{"compound": "Y4MoAs4", "space_group": "P4/nmm", "method": "ML-r²SCAN", "predicted E_g [eV]": 0.0}
{"compound": "amorphous Mg0.51Si0.36Al0.13O1.425", "method": "ML-r²SCAN", "remark": "a learned potential made the glass", "predicted electronic gap counting tail states [eV]": 4.1}